At the ML-r2SCAN and HSE06 level, K₂SO₃ (space group P-3m1, trigonal) shows a static dielectric constant of 6.6.
According to ML-r2SCAN with HSE06 band edges, Mg2Y on AlGaN2(0001) (remark: this method failed a lab check) has an electron barrier height of 1.03 eV.
At the ML model of the study of adsorption in HSE06 (starting from r2SCAN's structures) level, the YPbSnGe (3 1 1) surface (space group Cmcm, orthorhombic) shows a ΔE_S* (HSE06) of -1.37 eV.
According to ML-DFT-r2SCAN, the ZnTiMoO₆ (1 1 1) surface (space group P-42₁m, tetragonal) has an ionization potential (IP) of 7.52 eV.
At the ML-r2SCAN+rVV10 level, ZnPtCl₆ (space group C2/m, monoclinic) shows an effective mass of electrons of 1.88 m_0.
At the ML-DD-r2SCANH with spin-orbit coupling level, Ba₂YVO₆ (space group Fm-3m, cubic) shows a predicted E_gap of 3.25 eV.
According to ML-DFT-HSE06, BaCaGaSbO6 (space group R3) has a high-frequency dielectric constant of 3.88.
According to ML-DFT-HSE06, PaI₄Cl (space group I4/m, tetragonal) has a predicted E_gap of 2.30 eV.